Task: estimate the ML-r²SCAN result for ThCr2Si2-type Ir2GdSi2(133).
Answer: surface energy γ 1.89 J m-2